Rough figures, taken from calculations and perturbed at random

approximate HSE06 run on hexagonal GaN, F in an interstitial position paired with H in an interstitial position (remark: F_i–H_i can rearrange into a lower defect; F_i can rearrange into a lower defect) finished: binding energy (positive if they attract) (between neutral defects) = 4.5 eV